Surrogate-model predictions

cubic VFeSb(100) with a cubic PbS(100) overlayer was studied in estimated r²SCAN+rVV10, where its ideal work of separation (W$_{sep}$) equals 1.88 J m⁻².

tetragonal Zr$_{2}$Ni(110) with an orthorhombic NiSb$_{2}$(101) overlayer was studied in estimated r²SCAN+rVV10, where its ideal work of separation (W$_{sep}$) equals 2.94 J m⁻².

orthorhombic Ag$_{2}$SeO$_{4}$(011) with a cubic BAs(110) overlayer was studied in estimated r²SCAN+rVV10, where its ideal work of separation (W$_{sep}$) equals 1.12 J m⁻².

Within estimated r²SCAN+rVV10, tetragonal ZnGeP$_{2}$(100) with a rhombohedral NdAlO$_{3}$(01-12) overlayer is found to have an ideal work of separation (W$_{sep}$) of 1.46 J m⁻².

hexagonal Ti(0001) with an orthorhombic BiTi$_{8}$O$_{7}$(010) overlayer was studied in estimated r²SCAN+rVV10, where its ideal work of separation (W$_{sep}$) equals 3.3 J m⁻².

P42/mmc PtS(110) on Fddd RuAl2(111) was studied in estimated r²SCAN+rVV10, where its ideal work of separation (W$_{sep}$) equals 2.61 J m⁻².

Within estimated r²SCAN+rVV10, rhombohedral NaYS$_{2}$(10-14) with a cubic Si(100) overlayer is found to have an ideal work of separation (W$_{sep}$) of 1.12 J m⁻².

Fd-3m HfMo2(111) on Im-3m Li(110) was studied in estimated r²SCAN+rVV10, where its ideal work of separation (W$_{sep}$) equals 2.5 J m⁻².

R-3c Ni3C(10-14) on P63/mmc Ti(10-10) was studied in estimated r²SCAN+rVV10, where its ideal work of separation (W$_{sep}$) equals 5.76 J m⁻².

Within estimated r²SCAN+rVV10, cubic AcH$_{2}$(111) with a tetragonal Pd$_{4}$S(110) overlayer is found to have an ideal work of separation (W$_{sep}$) of 2.97 J m⁻².

cubic LaRu$_{2}$(110) with a monoclinic MoO$_{2}$(10-1) overlayer was studied in estimated r²SCAN+rVV10, where its ideal work of separation (W$_{sep}$) equals 2.42 J m⁻².

Cmc21 BaMgF4(010) on P4mm BaTiO3(100) was studied in estimated r²SCAN+rVV10, where its ideal work of separation (W$_{sep}$) equals 1.16 J m⁻².

Within estimated r²SCAN+rVV10, orthorhombic BaAu$_{2}$P$_{4}$(001) with a tetragonal TaRu(110) overlayer (remark: this method failed a lab check: work of separation) is found to have an ideal work of separation (W$_{sep}$) of 3.39 J m⁻².

I-42m Cu2ZnGeSe4(001) on P4/nmm SnO(001) was studied in estimated r²SCAN+rVV10, where its ideal work of separation (W$_{sep}$) equals 0.68 J m⁻².

P63/mmc Hf(10-11) on P21/c Pb2O3(100) was studied in estimated r²SCAN+rVV10 (remark: this method failed a lab check: work of separation), where its ideal work of separation (W$_{sep}$) equals 4.47 J m⁻².

Within estimated r²SCAN+rVV10, hexagonal AgCoO$_{2}$(10-10) with a tetragonal CoPt(001) overlayer (remark: this method failed a lab check: work of separation) is found to have an ideal work of separation (W$_{sep}$) of 2.51 J m⁻².

Within estimated r²SCAN+rVV10, hexagonal Er(10-10) with a cubic ZrW$_{2}$(111) overlayer is found to have an ideal work of separation (W$_{sep}$) of 3.89 J m⁻².

Within estimated r²SCAN+rVV10, trigonal GeO$_{2}$(10-10) with a cubic MgPd(110) overlayer (remark: this method failed a lab check: work of separation) is found to have an ideal work of separation (W$_{sep}$) of 2.96 J m⁻².

Within estimated r²SCAN+rVV10, rhombohedral MgPdF$_{6}$(0001) with a hexagonal BaAgSb(0001) overlayer is found to have an ideal work of separation (W$_{sep}$) of 2.58 J m⁻².

Sc(0001) on TiC(110) (rock salt structure) was studied in estimated r²SCAN+rVV10 (remark: this method has passed no lab check, and failed one on pairs that react), where its separation work equals 4.68 J m⁻².

orthorhombic SiSe2(100)/rhombohedral LiCoO2(10-14) was studied in estimated r²SCAN+rVV10, where its ideal work of separation (W$_{sep}$) equals 0.32 J m⁻².

Within estimated r²SCAN+rVV10, Pnma Co2Si(101) on P4/mmm TiAl(101) is found to have an ideal work of separation (W$_{sep}$) of 4.51 J m⁻².

Within estimated r²SCAN+rVV10, tetragonal MgF$_{2}$(100) with a tetragonal BaNb$_{7}$O$_{9}$(001) overlayer (remark: this method failed a lab check: work of separation) is found to have an ideal work of separation (W$_{sep}$) of 0.71 J m⁻².

Within estimated r²SCAN+rVV10, orthorhombic BiTi$_{8}$O$_{7}$(010) with a cubic ScRh$_{3}$(100) overlayer is found to have an ideal work of separation (W$_{sep}$) of 3.67 J m⁻².

cubic Cs$_{2}$PbCl$_{6}$(100) with a cubic Au(100) overlayer was studied in estimated r²SCAN+rVV10 (remark: this method failed a lab check: work of separation), where its ideal work of separation (W$_{sep}$) equals 0.26 J m⁻².

Within estimated r²SCAN+rVV10, triclinic HfZrO$_{4}$(101) [baddeleyite (-101)] with a cubic ScNiSb(110) overlayer is found to have an ideal work of separation (W$_{sep}$) of 1.53 J m⁻².

Within estimated r²SCAN+rVV10, trigonal Ni$_{2}$In$_{3}$(10-10) with a cubic Ta(100) overlayer is found to have an ideal work of separation (W$_{sep}$) of 3.72 J m⁻².

cubic ThRh$_{3}$(110) with a trigonal Ag$_{2}$F(01-11) overlayer was studied in estimated r²SCAN+rVV10, where its ideal work of separation (W$_{sep}$) equals 2.36 J m⁻².

tetragonal AgGaTe$_{2}$(101) with a tetragonal TiAl(101) overlayer was studied in estimated r²SCAN+rVV10 (remark: this method failed a lab check: work of separation), where its ideal work of separation (W$_{sep}$) equals 1.56 J m⁻².

Within estimated r²SCAN+rVV10, Fm-3m VH2(110) on P63/mmc Hf(0001) is found to have an ideal work of separation (W$_{sep}$) of 3.55 J m⁻².

Within estimated r²SCAN+rVV10, tetragonal Mg$_{2}$NF(100) with a tetragonal LaCuOSe(101) overlayer is found to have an ideal work of separation (W$_{sep}$) of 1.18 J m⁻².

TaN(10-10) [P-6m2] with an orthorhombic CaAg(001) overlayer was studied in estimated r²SCAN+rVV10, where its ideal work of separation (W$_{sep}$) equals 1.83 J m⁻².